Estimates for ideal, clean interfaces

## Mo3Al2C (100) on top of HgCdTe2 (001) [zincblende (100)]
ML-estimated r2SCAN+rVV10 results
remark: this method failed a lab check: work of separation
work of separation: 1.7 J m-2

## Ta2GaC (0001) on top of Al2Ge2O7 (11-1)
ML-estimated r2SCAN+rVV10 results
remark: this method failed a lab check: work of separation
work of separation: 1.9 J m-2

## TaIrTe4 (001) on top of Sr (0001)
ML-estimated r2SCAN+rVV10 results
work of separation: 1.2 J m-2

## MgAu (110) on top of Ca4P2O (001)
ML-estimated r2SCAN+rVV10 results
remark: this method failed a lab check: work of separation
work of separation: 1 J m-2

## TbHg (110) on top of NiB (010)
ML-estimated r2SCAN+rVV10 results
work of separation: 2.8 J m-2

## R-3m RbLuSe2(10-14) on Pnnm InS(010)
ML-estimated r2SCAN+rVV10 results
work of separation: 0.8 J m-2

## AuZn (110) on top of Ti (10-11)
ML-estimated r2SCAN+rVV10 results
work of separation: 3.5 J m-2

## LiTl (110) on top of β-W (100)
ML-estimated r2SCAN+rVV10 results
work of separation: 2.5 J m-2